A fitted model's guesses (not first-principles results)

| formula | space group | method | result |
|---|---|---|---|
| PbMgNiF6 | P-31c | ML-r2SCAN+U | valence-band density-of-states effective mass 2.10 m_e |
| Fr₆MnCrF₁₃ | C2 | ML-r2SCAN+U | vibrational free energy at 100 K 28.9 meV per atom |
| Sr₂PbBr₆ | P3₁ | ML-r2SCAN+rVV10 | mh* (∥ c) 2.40 m_e |
| Y12Ti2MnCd3Ru6 | R3 | ML-DFT (r2SCAN) | optical reflectivity R at 650 nm 51.7 % |